Estimates from a network trained on simulations (not calculations).

NbScO4 (P2/c), O diffusion via vacancies, ion charge: -2, path: the easiest; ML-HSE06 on a learned potential's paths; migration barrier 1.03 eV
Y6ZnSi2S14 (P1), neutral Y vacancy, Y-rich; ML-DFT (r2SCAN); formation enthalpy 8.31 eV